Predictions of a model fitted to DFT for real and hypothetical materials (not calculations):

We ran ML-r2SCAN+rVV10 on the (01-15) rhombohedral HgPb2Sb2 surface (R-3m) and found that its WF is 4.11 eV.
We ran ML-DFT-r2SCAN on the (100) tetragonal Ho2Pt surface (I4/mcm) and found that its WF is 3.04 eV.